Estimates, from a fitted model

Columns: ML-estimated modulus of compression [gigapascals]; ML-estimated enthalpy of formation ΔH_f [eV/atom]; ML-estimated thermal conductivity κ [W/(m K)]; ML-estimated melting point [K]
Fe3 K4 O6: 56 -1.8 3.76 1360
Ba1 Ni2 Sb2 (No. 139): 55 -0.60 14.8 1371
Cd1 Ni1 Sn1: 95 -0.17 57 993
Co3 Sn7: 110 -0.11 15.2 1098
Rb24 Si136: 81 -0.08 12.4 1220
Gd2 O8 P1 Ta1: 154 -3.4 3.28 2062
Ta$_{2.9}$Nb$_{2.1}$Si$_{3}$ (No. 140): 212 -0.63 21.4 2747
Al2CdSn3Se7: 30.8 -0.66 0.55 992
Ga2 O5 Si1: 147 -2.6 6.5 1792
Ga$_{2.06}$S$_{0.3}$Se$_{2.7}$: 44.4 -0.8 1.60 1267
Ni3 P2 Se8: 29.2 -0.28 2.96 948
Al6 P1 (No. 166): 80 -0.14 33.8 987
Cs3CaCu4F13: 34.4 -2.6 1.10 1056
AlNi$_{3}$Si$_{0.1276}$B$_{0.3124}$: 195 -0.47 19.5 1468
Mg2 O3 Rb2: 60 -2.3 2.18 1481
ZnV2S6: 50.1 -0.8 3.20 1132
Ca$_{2.84}$Ho$_{1.16}$Bi$_{3}$: 42.9 -1.0 1.34 1639
Ba$_{3}$MoSb$_{0.08}$Nb$_{0.92}$O$_{8.5}$: 68 -2.9 1.17 1705
Hf1 La2: 38.5 -0.03 8.9 1389
Sr2PdF6: 67 -3.3 2.26 1377
Ca4 Fe1 Nb1 O8: 136 -3.0 2.05 1989
ordered Hf$_{0.25}$Zr$_{0.75}$Se$_{2}$: 35.8 -1.5 3.81 1592
Ag1 N1 Ta2: 224 -0.50 20.1 1996
Rh3 Si1: 251 -0.55 13.6 1742